Machine-learning estimates, not calculations

1. c-boron nitride, Ti-on-B substitution neighboring a Li-on-B substitution: ML-predicted hybrid DFT (HSE06) binding energy (positive if they attract) (Li_B(-2) + Ti_B(0) → Li_B–Ti_B(-2)) 0.41 eV
2. monoclinic HfO2 (space group P21/c), Be on Hf's site next to Ti on Hf's site: ML-hybrid DFT (HSE06) binding energy (positive if they attract) (Be_Hf(+1) + Ti_Hf(+1) → Be_Hf–Ti_Hf(+2)) 0.39 eV
3. zinc-blende GaAs (space group F-43m), As on Ga's site next to Sb on Ga's site: ML-hybrid DFT (HSE06) binding energy (positive if they attract) (between neutral defects) 0.32 eV
4. indium gallium zinc oxide (InGaZnO4) (space group P2/m, No. 10), Si-on-In substitution neighboring a Cd-on-Ga substitution, alloy in an ordered configuration: ML-hybrid DFT (HSE06) binding energy (positive if they attract) (Fermi level at mid-gap) 0.57 eV
5. bixbyite diindium trioxide (space group Ia-3, No. 206), Ca-on-In substitution neighboring an Al-on-In substitution: ML-predicted hybrid DFT (HSE06) binding energy (positive if they attract) (Al_In(0) + Ca_In(0) → Al_In–Ca_In(0)) 0.44 eV
6. theta-aluminum(III) oxide, Co interstitial neighboring an O-site vacancy: ML-predicted hybrid DFT (HSE06) binding energy (positive if they attract) (v_O(0) + Co_i(+1) → v_O–Co_i(+1)) 0.8 eV
7. CuAu-type In0.5Ga0.5As, Sb-on-In substitution neighboring a Re-on-In substitution, alloy in an ordered configuration: ML-estimated hybrid DFT (HSE06) binding energy (positive if they attract) (Fermi level at mid-gap) -0.17 eV
8. ordered Hf0.5Zr0.5O2 (space group Pc, No. 7), Se-on-O substitution neighboring a La-on-Hf substitution, alloy in an ordered configuration: ML-predicted hybrid DFT (HSE06) binding energy (positive if they attract) (La_Hf(-1) + Se_O(+2) → La_Hf–Se_O(+1)) 0.74 eV